Neural-network predictions for materials that may not exist:

Ta2Ni2CaO8 in I41cd, no. 110; ML-r2SCAN+U; ab-plane effective electron mass 1.20 mₑ
BaNb2O11P2 in R-3m, no. 166; ML-r2SCAN meta-GGA; ab-plane effective electron mass 0.79 mₑ
MgNa4I4 in I4/m, no. 87; ML-r2SCAN+rVV10; ab-plane effective electron mass 0.40 mₑ
SnIn2Ge7Te4 in R3, no. 146; ML-r2SCAN+rVV10; ab-plane effective electron mass 0.172 mₑ
Zn4La8Ba5O21 in I4/m, no. 87; ML-r2SCAN meta-GGA; ab-plane effective electron mass 4.0 mₑ
GdK2NaTe2 in P-3m1, no. 164; ML-r2SCAN meta-GGA; ab-plane effective electron mass 1.51 mₑ
HfHSeBr in R3m, no. 160; ML-r2SCAN+rVV10; ab-plane effective electron mass 1.16 mₑ
InMg2SbO6 in R3, no. 146; ML-r2SCAN meta-GGA; ab-plane effective electron mass 0.33 mₑ